Neither calculated nor measured, every value below is a machine-learned model's estimate of what the named method would find. Some random noise has been added.

Within the ML-predicted HSE06 approximation, the neutral complex binding energy for a pair of adjacent defects in HfSiO4 (I41/amd) comprising substitutional Ag on the Si site and the Ge-on-Si substitution takes the value 0.2 eV.
We report the ML-predicted HSE06 pair binding strength (energy by which the neutral pair lies below its separate neutral constituents) for the Ta-on-Ti substitution and Au at an interstitial site on neighbouring sites in rutile TiO2 as 2.1 eV.
ML-predicted HSE06 predicts the neutral-state binding energy for θ-Al2O3 containing the Ru interstitial and interstitial Al as nearest neighbours to be 0.9 eV.
Checked the ML-predicted HSE06 neutral binding energy (referenced to the two isolated neutral defects, positive if pairing is favoured) for BN (P63/mmc) containing a single Cu interstitial and an interstitial Ag atom as nearest neighbours and got 0.8 eV.
Within ML-predicted HSE06, the neutral-pair binding energy (positive when the pair is more stable than its separate neutral parts) for the nearest-neighbour configuration of the Ta-on-Sn substitution and a single Hf interstitial in rutile SnO2 comes to -0.27 eV.
In the ML-predicted HSE06 description of an added Au atom on top of the layer with the Nb adatom as its nearest neighbour in monolayer MoTe2, the binding energy (energy released when two neutral defects form a neutral pair) is 2.31 eV.
Checked the ML-predicted HSE06 binding energy (separated minus paired, all defects neutral) for monolayer MoS2 with the Br_S substitutional defect sitting right next to Ge on the Mo sublattice and got about 2.66 eV.
The binding energy (drop in energy from two distant neutral defects to one neutral pair) obtained with ML-predicted HSE06 for cuprite Cu2O containing one Nb atom in an interstitial position and the Pt-on-Cu substitution as nearest neighbours is about 0.8 eV.
